Approximate values: calculated results with some random noise added.

The approximate HSE06 hybrid DFT functional places the metastable trap depth Ec − Et (2-/3-) for a P–F defect pair (PSi–FO) in zircon-type ZrSiO4 at 0.2 eV.
The approximate HSE06 hybrid DFT functional places the trap level Et − Ev (2+/1+) for a N–N defect pair (NO–NO) in rhombohedral perovskite lanthanum aluminium oxide at about 2.82 eV.
The trap level Et − Ev (2+/1+) obtained with approximate HSE06 hybrid DFT for a W–La defect pair (WHf–LaHf) in monoclinic hafnium(IV) oxide (No. 14) is about 0.7 eV.
For a Mg–Al defect pair (MgTi–AlTi) in anatase titanium(IV) oxide (No. 141) (remark: the host may rearrange around Al_Ti–Mg_Ti(0)), the approximate HSE06 hybrid DFT trap depth Ec − Et (0/3-) is 1.98 eV.
What does approximate r2SCAN+rVV10 with HSE06 band edges give for the electron injection barrier of aluminum phosphide (111)A [F-43m] covered by dihafnium sulfide (10-10) [P63/mmc] (remark: this method failed a lab check: a barrier's change between two metals on one substrate)? about 0.07 eV.
Modelling a gallium arsenide/SiGe (96.875% Ge) heterostructure on a (110) GaAs substrate (remark: this method failed a lab check: barrier for electrons) with approximate HSE06 + SOC, one finds that the conduction band offset ΔEc (positive if lower in the first layer) is 0.27 eV.
[approximate r2SCAN meta-GGA] The rigid work of separation for the a-Al2O3/crystalline Ti3MoC4 interface, interfacial oxygen 4.5 nm⁻² (remark: a learned potential made the glass) is 2.27 J m-2.
